Machine-learning estimates, not calculations

diamond cubic Si in Fd-3m, nearest-neighbor pair of a Li_i interstitial and an extra, interstitial Fe atom / surrogate HSE06 (remark: shallow levels aren't counted) / transition level below conduction band (+2/+1): 0.83 eV
zinc-blende GaSb, P on Ga's site next to Sc on Ga's site / ML-estimated HSE06 (remark: shallow levels aren't counted) / transition level below conduction band (+2/0): 0.37 eV
α-quartz SiO2, strontium replacing a silicon atom next to interstitial hydrogen / ML-estimated HSE06 (remark: shallow levels aren't counted) / CBM-referenced depth of ε(0/-1): 5.53 eV
4H-SiC, 1NN complex of an interstitial N atom with Sc substituting for Si / ML-predicted HSE06 (remark: shallow levels aren't counted) / energy of the +1/0 transition below the conduction band bottom: 2.52 eV
rutile SnO2, Be_Sn-Se_O pair / estimated HSE06 (remark: shallow levels aren't counted) / charge transition level (+4/+2) below the conduction band minimum: 2.04 eV
hexagonal GaN, single Cu interstitial and O at an interstitial site side by side / estimated HSE06 (remark: shallow levels aren't counted) / +2/+1 thermodynamic level below the CBM: 2.66 eV
bulk hexagonal BN, complex of substitutional In on the B sublattice and an extra, interstitial H atom / surrogate HSE06 (remark: shallow levels aren't counted) / CBM-referenced depth of ε(+1/-1): 2.41 eV
rutile TiO2, single Ba atom replacing Ti paired with a single Cl interstitial at nearest-neighbour distance / ML-predicted HSE06 (remark: shallow levels aren't counted) / +1/-1 level below the conduction band minimum: 2.38 eV
bixbyite Sc2O3, single Ga atom replacing Sc next to one C atom in place of a host O atom / surrogate HSE06 (remark: shallow levels aren't counted) / transition level below conduction band (+2/0): 2.4 eV
monoclinic HfO2, complex of substitutional Re on the Hf site and Y substituting for Hf at nearest-neighbour separation / surrogate HSE06 (remark: shallow levels aren't counted) / 0/-1 transition level relative to the CBM (downward): 1.74 eV
monoclinic ZrO2, V_O-C_i complex / surrogate HSE06 (remark: shallow levels aren't counted) / CBM-referenced depth of ε(-1/-2): 0.35 eV
zinc-blende ZnS, interstitial Li and Re substituting for Zn side by side / estimated HSE06 (remark: shallow levels aren't counted) / energy of the +1/0 transition below the conduction band bottom: 1.02 eV
tetragonal GeO2, vacancy on the O sublattice with K on the Ge sublattice as its nearest neighbour / estimated HSE06 (remark: shallow levels aren't counted) / +1/0 transition level relative to the CBM (downward): 2.77 eV
cubic Y2O3, complex of a tantalum atom occupying an yttrium site and an O_i interstitial / ML-HSE06 (remark: shallow levels aren't counted) / transition level below conduction band (+2/0): 4.18 eV
diamond, S on C's site next to interstitial Mn / ML-estimated HSE06 (remark: shallow levels aren't counted) / CBM-referenced depth of ε(+2/+1): 3.82 eV
α-Al2O3, Sn occupying one Al site as a nearest neighbour of a single P atom replacing O / ML-HSE06 (remark: shallow levels aren't counted) / +1/0 thermodynamic level below the CBM: 5.32 eV
HfZrO4 in Pc, Fe_i defect in the first coordination shell of an interstitial H atom, an ordered alloy / ML-predicted HSE06 (remark: shallow levels aren't counted) / depth of the +5/+4 level below the CBM: 4.69 eV